# Output of a DFT surrogate for possibly hypothetical materials (not calculations)

Al2 S12 Sc3 Y3 (space group C222₁); ML-r2SCAN shifted to the HSE06 gap; refractive index n (λ → ∞): 2.5
Ho1 Mg1 Si1 (space group P4/nmm); ML-r²SCAN; bulk-to-shear modulus ratio: 1.3
S3 Si1 Tl2 (space group P1̄), Pb_{Tl} defect; ML-HSE06 (remark: further charges may be stable); (0/-) charge transition level below the CBM: 0.3 eV
Ba2Sc2GeS9 (space group R-3m); ML-r2SCAN+rVV10; largest frequency gap in the phonon band structure: 45 cm^-1
Ag1 Bi3 Hg1 Na4 Sb1 (space group Aem2); ML-r²SCAN; imaginary part of the dielectric constant due to interband transitions at 2 eV: 9
Ba1 F6 Mg1 Mn1 (space group C2/c); ML-r2SCAN+U; estimated smallest direct band-gap energy Eg,dir: 4.1 eV
Ir6 O36 Sb1 Sc17 (space group P1); ML-r2SCAN+U; E(next same-spin CB) − E(lowest CB): 0.0 eV
Bi1 C2 Sn1 Ti4 (space group P6̄m2); ML-r²SCAN; Poisson's coefficient ν: 0.26
Lu2 Na2 Pa1 Se6 (space group C2/m); ML-r2SCAN+rVV10 shifted to the HSE06 gap; index of refraction at 589 nm: 2.4
FeB₄ in contact with 4H-SiC(0001̄); ML-r2SCAN with HSE06 band edges (remark: this method failed a lab check); ΦBp: 2.1 eV
Ga2 Mn1 Se4 Si1 (space group Pmn2₁); ML-r2SCAN and HSE06; refractive index: 2.6
Co1 Fe1 Ru1 Zn1 (space group Pmmm); ML-r²SCAN; imaginary part of the dielectric constant due to interband transitions at 5 eV: 6.6
Mo1 N5 Ti4 (space group I4/m); ML-r²SCAN; spin polarisation P(EF): -4 %
Ni7 Pt1 Sn4 Ti1 (space group P4/mmm); ML-r²SCAN; imaginary part of the dielectric constant due to interband transitions at 1.5 eV: 27
Be2CoNbO6 (space group P21/c); ML-r2SCAN+U shifted to the HSE06 gap; theoretical maximum power conversion efficiency of a 0.5 μm thick solar cell from direct absorption: 1 %
Al1 Ge3 Mn4 Y2 (space group P4̄m2); ML-r²SCAN; resistivity × MFP along the best axis: 25 ×10⁻¹⁶ Ω m²